Estimates, from a fitted model

For each compound: ML-estimated band gap energy [electron-volts]; ML-estimated thermal conductivity [W/mK]; ML-estimated volume per atom [Å^3]
Bi0.46Sb1.54Se2.69S0.31: 0.98, 0.60, 26.9
Ti3Nd2Rb2O10: 3.39, 1.68, 13.55
Li4.98Na0.02SbO5: 5.05, 3.73, 9.69
Er2CBr2: 0.87, 3.16, 23.6
ClGa2GdO4: 4.60, 3.20, 14.30
Ce0.82La1.18O3: 2.76, 2.47, 16.37
Cu0.78In0.27Ga0.73Se2: 1.44, 2.57, 22.9
ZnICl: 4.81, 1.03, 31.8
Ga4SiC4: 2.01, 9.6, 12.40
CsDyMgS3 (Cmcm): 3.59, 1.23, 27.4
Al0.85Mn0.15N: 4.81, 13.4, 10.87
Rb0.02Cs1.98TiBr6: 1.73, 0.464, 34.1
BaTe2Au2: 1.30, 1.97, 30.2
Sn0.8Ge0.2Se2: 1.64, 1.44, 28.5
GdS3Au: 1.76, 1.71, 22.1
CsLiAs2O6 (Fdd2): 5.07, 1.54, 16.24
Ta2SrNa2O7: 3.85, 2.01, 13.15
In0.84Sb1.16Se3: 1.19, 0.75, 26.7
Zr2Sr3Te4Se3: 0.65, 0.79, 30.2
SrSnP2: 1.39, 2.88, 26.7
Ta2In5O4Br9: 2.01, 0.58, 27.2
Cd0.2Mg0.8O (Fm-3m): 4.86, 9.0, 10.16
H5Rb3Zn: 4.54, 1.62, 20.6
Sc0.83Gd1.17Se3: 1.17, 1.14, 24.3
SnTl4Se3 (No. 140): 0.40, 0.481, 28.7
CsTi0.29W1.71O6: 3.31, 1.43, 15.54
Pb0.25Sr0.75BiO2I: 2.67, 0.80, 22.9
Cs2SnBr5.1I0.9: 2.27, 0.435, 37.4
Te0.97PbSe0.03: 0.29, 1.86, 33.1
ZrI2Na6O10: 4.09, 1.06, 14.29
VSeO5: 2.29, 2.84, 13.19
ordered Zn0.5Cd0.5Br2: 4.45, 0.99, 30.2